Surrogate-model predictions

[surrogate r²SCAN+rVV10] TiSi₂(001) [Cmcm] on RbHoO₂(101̄1) [R3̄m] (remark: this method failed a lab check: work of separation): work of separation = 0.72 J/m²
[surrogate r²SCAN+rVV10] Pm-3m CoGa(110) on P6/mmm ThIr5(11-21): work of separation = 3.8 J/m²
[surrogate r²SCAN+rVV10] Pb(001)–rutile-type MgF₂(110) interface (remark: this method failed a lab check: a work of adhesion's change between two substrates): work of separation = 0.32 J/m²
[surrogate r²SCAN+rVV10] HfSi₂(021) [Cmcm] on BiCuS₂(001) [Pnma] (remark: this method failed a lab check: work of separation): work of separation = 1.13 J/m²
[surrogate r²SCAN+rVV10] Pm-3n Nb3Au(100) on Cmcm ZrTe5(010): work of separation = 1.94 J/m²
[surrogate r²SCAN+rVV10] RuB₂(110) [Pmmn] on ZnSnO₃(112̄0) [R3c] (remark: this method failed a lab check: work of separation): work of separation = 2.41 J/m²
[surrogate r²SCAN+rVV10] TiAl₃(001) [I4/mmm] on SnS₂(0001) [P3̄m1] (remark: this method failed a lab check: work of separation): work of separation = 2.53 J/m²
[surrogate r²SCAN+rVV10] ZnSe₂(110) [Pa3̄] on RbIO₃(112̄0) [R3m]: work of separation = 0.72 J/m²